Estimated by a model fitted to DFT

## HfMo₂(111) (Fd-3m)/Mo₂GaC(0001) (P6₃/mmc)
surrogate r2SCAN+rVV10 results
work of separation: 6.39 J m-2

## TiAl(101) on YVO4(100) (zircon structure)
surrogate r2SCAN+rVV10 results
remark: this method failed a lab check: a work of adhesion's change between two substrates
work of separation: 1.6 J m-2

## AuSn₄(001) (Ccce)/RhTe(10-10) (P6₃/mmc)
surrogate r2SCAN+rVV10 results
work of separation: 1.27 J m-2

## Ni₃S₂(01-12) (R32)/Ir₂Si(100) (Pnma)
surrogate r2SCAN+rVV10 results
work of separation: 3.36 J m-2

## Ni₂In₃(0001) (P-3m1)/La₂O₃(0001) (P-3m1)
surrogate r2SCAN+rVV10 results
remark: this method failed a lab check: work of separation
work of separation: 0.7 J m-2

## NiSi(111) (Pnma)/TiO(20-1) (C2/m)
surrogate r2SCAN+rVV10 results
work of separation: 2.76 J m-2

## Fd-3m LaPt2(110) on Pnma GdGaO3(001)
surrogate r2SCAN+rVV10 results
remark: this method failed a lab check: work of separation
work of separation: 2.13 J m-2

## TaRu(101) (P4/mmm)/NbRu(110) (P4/mmm)
surrogate r2SCAN+rVV10 results
work of separation: 4.9 J m-2

## Fm-3m TiC(100) on P63/mmc Re(0001)
surrogate r2SCAN+rVV10 results
work of separation: 4.16 J m-2

## P21/m Ir4Si5(100) on Pm-3m Sc3InN(111)
surrogate r2SCAN+rVV10 results
work of separation: 3.28 J m-2

## AgI(110) (F-43m)/PbTe(110) (Fm-3m)
surrogate r2SCAN+rVV10 results
work of separation: 0.57 J m-2

## film of K(110) on scheelite-type PbWO₄(001)
surrogate r2SCAN+rVV10 results
remark: this method failed a lab check: a work of adhesion's change between two substrates
work of separation: 0.85 J m-2

## Nd₂O₂Se(0001) (P-3m1)/SrTe(100) (Fm-3m)
surrogate r2SCAN+rVV10 results
work of separation: 0.45 J m-2

## PtSn(10-10) (P6₃/mmc)/ZnS(100) (F-43m)
surrogate r2SCAN+rVV10 results
remark: this method failed a lab check: work of separation
work of separation: 1.24 J m-2

## TbHg(110) (Pm-3m)/TiCoSb(110) (F-43m)
surrogate r2SCAN+rVV10 results
remark: this method failed a lab check: work of separation
work of separation: 2.44 J m-2

## TaN(100) (Fm-3m)/LaAsTe(101) (Pnma)
surrogate r2SCAN+rVV10 results
remark: this method failed a lab check: work of separation
work of separation: 1.03 J m-2